Estimates, from a fitted model

Columns: ML-estimated elastic constant C11 [GPa]; ML-estimated formation enthalpy [eV/atom]; ML-estimated θ_D [K]; ML-estimated modulus of rigidity [GPa]; ML-estimated bulk modulus [gigapascals]
Nb1.03Co1.97: 330, -0.18, 455, 105, 225
cubic Cr0.98Mn0.02 [Im-3m, cubic]: 340, 0.06, 609, 114, 153
Sr3Ta2CoO9: 250, -3.08, 424, 76, 157
Pt3Au: 300, 0.04, 224, 61, 253
Re0.72Mo0.28: 519, 0.03, 357, 134, 333
Ga2Sn3: 76, -0.04, 213, 23.4, 52
tetragonal OsF2 [P4_2/mnm, tetragonal]: 160, -1.26, 260, 34.1, 113
Ta0.3Ti0.7C0.91: 551, -0.97, 735, 208, 266
KCl0.58Br0.42: 38, -2.17, 200, 8.7, 17.2
Na14Si3Se13: 39, -1.18, 218, 11.0, 24.2
Co2O3: 390, -1.27, 619, 113, 236
TbH3: 170, -0.63, 430, 53, 85
EuNi: 72, -0.21, 184, 19.6, 42.9
K3MgB3IrF18: 39, -2.91, 250, 11.5, 20.6
MgBi2O4: 90, -1.73, 273, 33.4, 59
In0.22Ir2V1.78: 410, -0.42, 361, 115, 262